{"compound": "C21H14BrRhO", "space_group": "P-42c", "method": "ML-r2SCAN+rVV10 shifted to the HSE06 gap", "refractive index at 589 nm": 2.06}
{"compound": "MoAu5", "space_group": "Cmmm", "method": "ML-r²SCAN", "permittivity at 633 nm (ε2)": 20.7}
{"compound": "CoAl2Se4", "space_group": "Pna21", "method": "ML-r2SCAN+rVV10", "cohesive energy [eV/atom]": 4.11}
{"compound": "Pm-3m BaSnO3(110) contacted by Cmcm Y3Ge4(001), lattice match 3", "method": "ML-r2SCAN+rVV10 with HSE06 band edges", "remark": "this method failed a lab check", "hole barrier [eV]": 3.20}